Machine-learning estimates, not calculations

Task: estimate the ML-estimated r2SCAN+rVV10 result for a cubic gold (100)/tetragonal yttrium phosphate (110) junction (remark: this method failed a lab check: work of separation).
Answer: work of separation 0.6 J/m²

Task: estimate the ML-estimated r2SCAN+rVV10 result for a cubic cobalt aluminide (110)/tetragonal lanthanum copper oxysulfide (102) junction (remark: this method failed a lab check: work of separation).
Answer: work of separation 1.31 J/m²

Q: What does ML-estimated r2SCAN+rVV10 give for a hexagonal tantalum diboride (0001)/cubic yttrium dihydride (111) junction?
A: The work of separation is 2.83 J/m².

Task: estimate the ML-estimated r2SCAN+rVV10 result for I4/mcm Pt3Ge(211) on P63/mmc Mg(0001).
Answer: work of separation 3.22 J/m²

Q: What does ML-estimated r2SCAN+rVV10 give for an orthorhombic Ru2Si (001)/cubic YMg (100) junction?
A: The work of separation is 3.46 J/m².

Task: estimate the ML-estimated r2SCAN+rVV10 result for a cubic magnesium aluminate (110)/cubic rubidium chloride (110) junction.
Answer: work of separation 0.53 J/m²

Q: What does ML-estimated r2SCAN+rVV10 give for I4/m Ti5Se4(110) on R-3m NaLuS2(10-14) (remark: this method failed a lab check: work of separation)?
A: The work of separation is 0.52 J/m².

Q: What does ML-estimated r2SCAN+rVV10 give for a rhombohedral La2GeI2 (0001)/cubic gallium arsenide (111)A junction?
A: The work of separation is 0.22 J/m².

Task: estimate the ML-estimated r2SCAN+rVV10 result for a cubic MgAg (100)/cubic iron rhodium (100) junction.
Answer: work of separation 2.9 J/m²

Task: estimate the ML-estimated r2SCAN+rVV10 result for Fm-3m CaS(100) on Pnma K2SO4(001).
Answer: work of separation 0.32 J/m²

Q: What does ML-estimated r2SCAN+rVV10 give for a cubic carbon (111)/rhombohedral KLaTe2 (0001) junction?
A: The work of separation is 0.79 J/m².

Task: estimate the ML-estimated r2SCAN+rVV10 result for an orthorhombic nickel monoboride (111)/tetragonal InGaP2 (001) [zincblende (100)] junction (remark: this method failed a lab check: work of separation).
Answer: work of separation 1.32 J/m²

Q: What does ML-estimated r2SCAN+rVV10 give for a film of palladium (001) on C54-type titanium disilicide (111) (remark: this method has passed no lab check, and failed one on pairs that react)?
A: The work of separation is 4.32 J/m².

Task: estimate the ML-estimated r2SCAN+rVV10 result for an orthorhombic scandium monogermanide (010)/triclinic CaGe2O5 (100) junction (remark: this method failed a lab check: work of separation).
Answer: work of separation 2.11 J/m²

Task: estimate the ML-estimated r2SCAN+rVV10 result for a rhombohedral PtCoO2 (0001)/cubic indium phosphide (111)A junction (remark: this method failed a lab check: work of separation).
Answer: work of separation 3.63 J/m²

Task: estimate the ML-estimated r2SCAN+rVV10 result for P63/mmc Re(0001) on Fm-3m VH2(111).
Answer: work of separation 4.19 J/m²

Q: What does ML-estimated r2SCAN+rVV10 give for an orthorhombic antimony selenide (100)/tetragonal bismuth oxybromide (001) junction?
A: The work of separation is 0.21 J/m².

Task: estimate the ML-estimated r2SCAN+rVV10 result for a film of zirconium (0001) on palladium silicide (10−11) (remark: this method has passed no lab check, and failed one on pairs that react).
Answer: work of separation 3.79 J/m²

Task: estimate the ML-estimated r2SCAN+rVV10 result for a cubic LiZn (110)/tetragonal copper aluminum ditelluride (103) junction (remark: this method failed a lab check: work of separation).
Answer: work of separation 1.28 J/m²

Task: estimate the ML-estimated r2SCAN+rVV10 result for Fm-3m PbSe(100) on F-43m ErNiSb(110).
Answer: work of separation 1.27 J/m²

Task: estimate the ML-estimated r2SCAN+rVV10 result for a cubic lithium (111)/orthorhombic RuGa2 (001) junction (remark: this method failed a lab check: work of separation).
Answer: work of separation 2.13 J/m²

Q: What does ML-estimated r2SCAN+rVV10 give for a cubic HoHg (100)/rhombohedral gallium germanium telluride (0001) junction (remark: this method failed a lab check: work of separation)?
A: The work of separation is 1.65 J/m².

Task: estimate the ML-estimated r2SCAN+rVV10 result for an orthorhombic copper monotelluride (001)/tetragonal Nb4O5 (101) junction.
Answer: work of separation 1.5 J/m²

Task: estimate the ML-estimated r2SCAN+rVV10 result for Pm-3m ThTe(111) on Fm-3m Cu(111).
Answer: work of separation 2.38 J/m²

Task: estimate the ML-estimated r2SCAN+rVV10 result for a rhombohedral nickel(II) sulfide (02-21)/tetragonal HgCdTe2 (100) [zincblende (110)] junction (remark: this method failed a lab check: work of separation).
Answer: work of separation 0.51 J/m²

Q: What does ML-estimated r2SCAN+rVV10 give for a cubic zinc aluminate (110)/orthorhombic NdRhO3 (001) junction?
A: The work of separation is 2.71 J/m².

Task: estimate the ML-estimated r2SCAN+rVV10 result for a rhombohedral PdCoO2 (0001)/orthorhombic RuGa2 (001) junction (remark: this method failed a lab check: work of separation).
Answer: work of separation 5.11 J/m²

Task: estimate the ML-estimated r2SCAN+rVV10 result for a tetragonal Ba2Nb5O9 (001)/cubic SiC2N4 (100) junction (remark: this method failed a lab check: work of separation).
Answer: work of separation 1.71 J/m²

Task: estimate the ML-estimated r2SCAN+rVV10 result for a tetragonal ditantalum boride (101)/orthorhombic SRO (100) junction.
Answer: work of separation 4.1 J/m²

Task: estimate the ML-estimated r2SCAN+rVV10 result for a cubic TiW (110) [bcc (110)]/hexagonal magnesium (10-10) junction.
Answer: work of separation 2.33 J/m²

Q: What does ML-estimated r2SCAN+rVV10 give for a tetragonal TiGa3 (001)/cubic LiZn (100) junction?
A: The work of separation is 2 J/m².

Task: estimate the ML-estimated r2SCAN+rVV10 result for a rhombohedral NaInSe2 (11-20)/orthorhombic gold(III) oxide (110) junction.
Answer: work of separation 2.11 J/m²